# ML estimates (not first-principles results)

(001)-oriented Hf<sub>3</sub>Si<sub>5</sub> surface (Cmcm) | ML-r2SCAN | specific surface energy 1.46 J/m^2
(103)-oriented LiAg<sub>11</sub>Au<sub>4</sub> surface (I4/mmm) | ML-r2SCAN | specific surface energy 1.01 J/m^2
Ag(100) contact to monolayer WSSe (Se side down) | ML-r2SCAN+rVV10 with HSE06 band edges (remark: this method failed a lab check) | φ<sub>Bn</sub> 0.76 eV
ZrPdPtIn (F-43m) | ML-r2SCAN | plasma energy ħω_p 4.85 eV